tetragonal SnAlAgSe4 (I-4, #82) by ML-GW (G₀W₀@r2SCAN) → estimated electronic band gap 2.26 eV
orthorhombic AgCoVSe6 (Pnnm, #58) by ML-HSE06 hybrid DFT → estimated electronic band gap 0.00 eV
Tl3HgHSeCl4 (R-3) by ML-HSE06 hybrid DFT → estimated electronic band gap 2.76 eV
tetragonal Mn4Mg13Sb4Se23 (P4/mmm, #123) by ML-HSE06 hybrid DFT → estimated electronic band gap 0.81 eV
rhombohedral Np6AlO12 (R-3, #148) by ML-HSE06 hybrid DFT → estimated electronic band gap 0.09 eV
LuAl2Te13Br7 (R-3c) by ML-HSE06+D3 → estimated electronic band gap 1.87 eV
C12H8CdN10S2 (Aea2) by ML-HSE06 hybrid DFT → estimated electronic band gap 3.35 eV
hexagonal WGeS4 (P-6, #174) by ML-HSE06 hybrid DFT → estimated electronic band gap 1.65 eV
cubic strontium hydride (SrH2) (Fm-3m, #225) by ML-PBE0 → estimated electronic band gap 4.05 eV
trigonal AlBaNaS3 (P31m, #157) by ML-G0W0 with spin-orbit coupling → estimated electronic band gap 4.10 eV
tetragonal SnBeLi2Te4 (I-4, #82) by ML-GW (G₀W₀@HSE06) → estimated electronic band gap 2.24 eV
monoclinic ZnSr2AsN (P2_1/m, #11) by ML-HSE06 hybrid DFT → estimated electronic band gap 1.48 eV